Estimated by a model fitted to DFT

[ML-HSE06] wurtzite GaN (P63mc), Ta on Ga's site next to interstitial F: binding energy, neutral complex from neutral partners = 3.3 eV
[ML-estimated HSE06] zinc-blende GaP, Sc occupying one Ga site in the first coordination shell of the Nb-on-Ga substitution (remark: shallow levels aren't counted): energy of the 0/-1 transition above the valence band top = 2.1 eV
[ML-HSE06] alpha-quartz GeO2, Ta-on-Ge substitution directly beside Y substituting for Ge: binding energy for all-neutral constituents = 4.34 eV
[ML-estimated HSE06] β-Ga2O3, complex of the Mg-on-Ga substitution and Re on the Ga sublattice at nearest-neighbour separation (remark: shallow levels aren't counted): CBM-referenced depth of ε(+1/0) = 1.28 eV
[ML-predicted HSE06] bixbyite In2O3, Na substituting for In as a nearest neighbour of F on the O sublattice: binding energy for E_F pinned at the host's own trapped hole's level = 0.54 eV
[estimated HSE06] InGaAs2 (P-4m2), Zn migration by the interstitial mechanism, ordered zinc-blende, charge 0: long-range migration barrier = 0.62 eV
[estimated HSE06] monoclinic HfO2, Fe_Hf-Y_Hf complex: binding energy for E_F pinned at mid-gap = -0.1 eV
[surrogate HSE06] 4H-SiC, F on C's site next to In on Si's site: reaction energy gain for F_C(0) + In_Si(-1) → F_C–In_Si(-1) = 1.49 eV
[ML-predicted HSE06] wurtzite AlN, As on the N site paired with a Fe_i interstitial: binding energy when E_F lies at the valence band's top = -1.21 eV
[ML-HSE06] bulk 2H-MoS2, 1NN complex of the Cl-on-S substitution with the Be_Mo substitutional defect: binding energy (positive if they attract) (Fermi level at the conduction band's bottom) = 1.32 eV
[surrogate HSE06] ZrO2, Ti(Zr) diffusing via V(Zr) in the -4 charge state, tetragonal: migration enthalpy = 2.93 eV
[ML-r2SCAN] Si, Zn(i) with charge +1, diamond-cubic: kinetic barrier to long-range diffusion = 0.42 eV
[estimated HSE06] germanium, substitutional Si on the Ge site next to the Ge_i defect (remark: shallow levels aren't counted): transition level above valence band (+2/0) = 0.36 eV
[ML-HSE06] SiGe, interstitial Co in charge state 0, ordered zinc-blende: activation energy for migration = 0.4 eV
[ML-HSE06] α-quartz SiO2, interstitial O paired with a single Sc atom replacing Si at nearest-neighbour distance: energy released by the reaction Sc_Si(-1) + O_i(0) → Sc_Si–O_i(-1) = 0.52 eV
[surrogate HSE06] MgO (Fm-3m), complex of substitutional Re on the Mg sublattice and interstitial F (remark: shallow levels aren't counted): -1/-2 charge-state transition energy above the VBM = 6.33 eV